Estimates, from a fitted model

For each compound: ML-estimated band gap [electron volts]; ML-estimated formation enthalpy [eV atom⁻¹]
Sr0.1Ba0.9Cu2GeSe4: 1.93 -0.8
GdYS$_{3}$: 2.17 -2.3
Y$_{2}$Zr$_{2}$O$_{7}$: 4.80 -3.8
RuGaS: 1.02 -0.63
Cu$_{0.05}$Ag$_{0.95}$AlTe$_{2}$: 2.22 -0.43
Mg$_{2}$NbAs$_{3}$: 1.00 -0.62
Li$_{3}$Cu$_{9}$Te$_{16}$Pd$_{6}$Ru$_{3}$: 0.20 -0.34
SbSn2S1.3I3Se0.7: 1.56 -0.39